Approximate values: calculated results with some random noise added.

Property: migration barrier (in all three dimensions); system: diffusion of interstitial C in rock-salt MgO (Fm-3m, charge state +4); approximate r²SCAN value: 2.90 eV.
Our approximate r²SCAN estimate of the segregation energy per defect for a (10-12) Ru GB with O solute in interstitial void 1 is -2.7 eV.
Density functional theory with approximate r²SCAN puts the transition level above valence band (0/-2) for Al on Hf's site next to Al on Hf's site in monoclinic HfO2 (P21/c) at about 1.2 eV.
At the approximate HSE06 level, the segregation energy (from the interior of Si) for the Ge/Si(111) heterojunction with F incorporated interstitially at the interface (1.95·10¹⁴ at./cm²) (remark: another sort of site lies lower) is about 0.10 eV.
Q: What is the approximate r²SCAN unrelaxed work of separation for a film of crystalline W3AlN4 on a-Al2O3, with 7 O/nm² at the interface (remark: a learned potential made the glass)? A: 3.4 J/m².
At the approximate r²SCAN level, the migration barrier (within the (0 0 1) plane) for diffusion of interstitial Be in bulk 2H-WS2 (P6_3/mmc, charge state +2) is 0.54 eV.
Note that the approximate HSE06 binding energy (positive if they attract) (Fermi level at the conduction band's bottom) for the Hf–N complex (Hf_Y–N_O) in cubic Y2O3 (Ia-3) is 0.0 eV.
If approximate r2SCAN+rVV10 with HSE06 band edges is used for 1L-CF/1L-WSi2N4, the resulting electron barrier from the lower sheet into the upper is about -1.71 eV.
Modelling Al0.8125Ga0.1875As0.9375P0.0625/InGaAs (75% In), strained to In0.3125Al0.6875As (110) with approximate HSE06 with spin–orbit coupling, one finds that the hole barrier from the first layer into the second is -0.65 eV.
For substitutional Al on Ge or Si sites at the Ge/Si(110) interface (1.59·10¹⁴ at./cm²), approximate r²SCAN gives the energy relative to the main interface site (in place of Si, in the second atomic layer of Si) as about 0.5 eV.
Within approximate r2SCAN+rVV10 with HSE06 band edges, the electron barrier from the lower sheet into the upper for 1L-LaOBr/1L-HfS2 comes to about 2.87 eV.
The segregation energy (from the interior of Si) obtained with approximate r²SCAN for an interstitial Cu atom at the Si0.75Ge0.25-on-Si(001) interface (0.84·10¹⁴ at./cm²) (remark: the alloy is an ordered stand-in) is 0.01 eV.
